Estimated by a model fitted to DFT

Calculations on a substitutional Sc impurity at the In site adjacent to a substitutional W impurity at the In site (Sc_{In}–W_{In}) in bixbyite In2O3 with estimated hybrid DFT (HSE06) yield a binding energy Eb (n-type limit, EF = Ec, positive = bound) of 0.16 eV.
With ML-estimated hybrid DFT (HSE06), we obtain for a substitutional Ga impurity at the Zr site adjacent to a substitutional W impurity at the Zr site (Ga_{Zr}–W_{Zr}) in monoclinic ZrO2 (space group P2_1/c, no. 14) a binding energy Eb ((Ga_{Zr}–W_{Zr})^- formed from Ga_{Zr}^- + W_{Zr}^0, positive = bound) of 0.15 eV.